Approximate values from a learned model.

Within ML-r2SCAN, amorphous SiO2/HfO2 with an oxide layer of Bi, at 3.6×10¹⁴ cations/cm² (remark: a learned potential made the glass; this method failed a lab check; the HfO2 is largely crystalline) is found to have a V$_t$ shift of -0.72 V.